LaY3Hf2Nb2N10 (space group Amm2, #38)
functional: ML-TASK
predicted band gap: 0.9 eV

La2Rh4GeSb3 (space group P-4m2, #115)
functional: ML-DFT (r2SCAN)
predicted band gap: 0.0 eV

ZnIn2SiN4 (space group P-42m)
functional: ML-DFT (r2SCAN)
predicted band gap: 1.0 eV

BaNbF7 (space group P2_1/m, #11)
functional: ML-DFT (r2SCAN)
predicted band gap: 5.4 eV